Estimates for ideal, clean interfaces

IrO2(110)/YZn(100) interface / ML-predicted r²SCAN+rVV10 / separation work 5.7 J m-2
YB6(110)/PrScO3(001) interface / ML-predicted r²SCAN+rVV10 (remark: this method failed a lab check: work of separation) / separation work 2.17 J m-2
CuAu(101)/orthorhombic perovskite-structured NaTaO3(120) / ML-predicted r²SCAN+rVV10 (remark: this method failed a lab check: a work of adhesion's change between two substrates) / ideal work of separation (W_sep) 0.55 J m-2
Ir2P(111)/Mo2C(111) interface / ML-predicted r²SCAN+rVV10 / separation work 4.16 J m-2